Estimated by a model fitted to DFT

ML-estimated r2SCAN+rVV10 predicts that P6/mmm YB2(10-11) on F-43m LiZnN(110) (remark: this method failed a lab check: work of separation) has a work of separation of 2.35 J/m^2.
ML-estimated r2SCAN+rVV10 predicts that orthorhombic BaPd(010)/monoclinic BaBiO3(111) (remark: this method failed a lab check: work of separation) has a work of separation of 1.86 J/m^2.
ML-estimated r2SCAN+rVV10 predicts that Pm-3m HoRh(111) on Pm-3m SmRh(110) has a work of separation of 2.96 J/m^2.
ML-estimated r2SCAN+rVV10 gives rhombohedral Bi2Te3(0001)/GaSe(0001) (P63/mmc) a work of separation of 0.21 J/m^2.
ML-estimated r2SCAN+rVV10 predicts that Fm-3m PtSn2(111) on F-43m ZnSe(111)A (remark: this method failed a lab check: work of separation) has a work of separation of 0.87 J/m^2.
ML-estimated r2SCAN+rVV10 predicts that tetragonal Y2BiO2(103)/cubic HfB12(100) has a work of separation of 1.75 J/m^2.
ML-estimated r2SCAN+rVV10 predicts that CsCl-type TiTc(111)/CaF2-type NiSi2(111) has a work of separation of 4.68 J/m^2.
ML-estimated r2SCAN+rVV10 predicts that P6422 TaSi2(10-10) on Cmcm Y3Ge4(001) has a work of separation of 2.61 J/m^2.
ML-estimated r2SCAN+rVV10 predicts that face-centered cubic Al(111)/orthorhombic RbO(011) (remark: this method failed a lab check: work of separation) has a work of separation of 0.38 J/m^2.
ML-estimated r2SCAN+rVV10 gives a Pb(111)/MoB2(01−12) stack (remark: this method has passed no lab check, and failed one on pairs that react) a work of separation of 1.98 J/m^2.
ML-estimated r2SCAN+rVV10 gives fcc Cu(110)/orthorhombic AlInN2(110) [wurtzite (10-10)] (remark: this method failed a lab check: work of separation) a work of separation of 2.11 J/m^2.
ML-estimated r2SCAN+rVV10 predicts that rhombohedral Ti5Al2C3(0001)/AlB2-type ThNi2(0001) has a work of separation of 4.7 J/m^2.
ML-estimated r2SCAN+rVV10 gives face-centered cubic Au(111)/cubic ScPt(111) a work of separation of 3.19 J/m^2.
ML-estimated r2SCAN+rVV10 gives tetragonal PdHg(101)/hexagonal MoP(10-10) a work of separation of 2.06 J/m^2.
ML-estimated r2SCAN+rVV10 gives Fm-3m PtIn2(111) on Fm-3m YH2(111) a work of separation of 1.26 J/m^2.
ML-estimated r2SCAN+rVV10 gives 413 MAX phase AlTi4N3(0001)/rhombohedral InF3(0001) (remark: this method failed a lab check: work of separation) a work of separation of 4.82 J/m^2.
ML-estimated r2SCAN+rVV10 predicts that hexagonal Mg(10-11)/CsCl-type VTc(110) has a work of separation of 2.77 J/m^2.
ML-estimated r2SCAN+rVV10 gives tetragonal Mo2B(101)/face-centered cubic Al(100) a work of separation of 4.28 J/m^2.
ML-estimated r2SCAN+rVV10 predicts that a Pt(001)/N-terminated Ti3AlN(001) stack (remark: this method has passed no lab check, and failed one on pairs that react) has a work of separation of 4.75 J/m^2.
ML-estimated r2SCAN+rVV10 predicts that B1 HoS(100)/hexagonal Nb4AlC3(0001) has a work of separation of 2.17 J/m^2.
ML-estimated r2SCAN+rVV10 gives hexagonal Hf5Ge3(10-10)/monoclinic YTaO4(001) (remark: this method failed a lab check: work of separation) a work of separation of 2.23 J/m^2.
ML-estimated r2SCAN+rVV10 predicts that tetragonal BiOCl(001)/C54 RuAl2(001) has a work of separation of 0.44 J/m^2.
ML-estimated r2SCAN+rVV10 gives P6222 NbGe2(0001) on Pm-3m FeNi3(100) a work of separation of 4.49 J/m^2.
ML-estimated r2SCAN+rVV10 gives tetragonal TaRu(101)/tetragonal YSi2(103) a work of separation of 3.41 J/m^2.
ML-estimated r2SCAN+rVV10 predicts that tetragonal Si3Ge(110) [diamond structure (100)]/monoclinic AlNbO4(001) has a work of separation of 0.86 J/m^2.
ML-estimated r2SCAN+rVV10 gives cubic AuZn(111)/CaCu5-type YCo5(0001) a work of separation of 3.45 J/m^2.
ML-estimated r2SCAN+rVV10 gives a TiAl(101)/MoO3(100) stack (remark: this method failed a lab check: a work of adhesion's change between two substrates) a work of separation of 3.36 J/m^2.
ML-estimated r2SCAN+rVV10 predicts that I4/mmm In(101) on P63/mcm Sc5Ge3(0001) has a work of separation of 2 J/m^2.
ML-estimated r2SCAN+rVV10 predicts that trigonal SiTe2(0001)/tetragonal Si3Ge(210) [diamond structure (310)] (remark: this method failed a lab check: work of separation) has a work of separation of 1.2 J/m^2.
ML-estimated r2SCAN+rVV10 gives Pm-3m BaNbO3(100) on P4/nmm BaHCl(001) (remark: this method failed a lab check: work of separation) a work of separation of 0.43 J/m^2.
ML-estimated r2SCAN+rVV10 predicts that cubic BaF2(110)/rhombohedral CaCN2(01-12) has a work of separation of 0.57 J/m^2.
ML-estimated r2SCAN+rVV10 gives Fm-3m Pd(100) on P63/mmc ScTe(10-11) a work of separation of 3.78 J/m^2.